Output of a DFT surrogate for real and hypothetical materials.

ML-r²SCAN with HSE06 band edges run on Ag3BiO3 in I41, Sr on Ag's site (remark: further charges may be stable) finished: acceptor level (0/-) above E_v = 2.24 eV
ML-DD-RSH-CAM run on monoclinic AlGaSb2O8 in P21, Fe substitutional on Ga (Fe_Ga) (remark: further charges may be stable) finished: acceptor level (0/-) above E_v = 4.17 eV
ML-r²SCAN with HSE06 band edges run on rhombohedral BeTiO3 in R-3, Be-on-Ti antisite defect (Be_Ti) (remark: further charges may be stable) finished: acceptor level (0/-) above E_v = 1.48 eV
ML-r²SCAN+rVV10 with HSE06 band edges run on rhombohedral Mg2BrCl3 in R-3m, Li substitutional on Mg (Li_Mg) (remark: further charges may be stable) finished: acceptor level (0/-) above E_v = 1.56 eV
ML-HSE06 run on K3Zn2F7 in I4/mmm, Se on F's site (remark: further charges may be stable) finished: acceptor level (0/-) above E_v = 3.35 eV
ML-HSE06 run on cubic Ca4P6N12S in I-43m, S vacancy defect (Vac_S) (remark: further charges may be stable) finished: acceptor level (0/-) above E_v = 5.11 eV
ML-HSE06 run on orthorhombic RbNa2BO3 in Pmmn, Be substitutional on B (Be_B) (remark: further charges may be stable) finished: acceptor level (0/-) above E_v = 1.50 eV
ML-r²SCAN with HSE06 band edges run on orthorhombic Ag3AsS4 in Pmn21, C substitutional on As (C_As) (remark: further charges may be stable) finished: acceptor level (0/-) above E_v = 0.39 eV